Machine-learning estimates, not calculations

We ran ML-predicted HSE06 on Ag on the Al site next to Zn replacing an Al atom in wurtzite AlN (remark: shallow levels aren't counted) and found that its ε(-2/-3) above the valence band maximum is 2.99 eV.